Formula & Symmetry & System & Method & Workfunction [eV] \\
\hline
Au$_{2}$BiSb$_{2}$ & R$\bar{3}$m & (0001) surface plane & ML-r2SCAN+rVV10 & 4.49 \\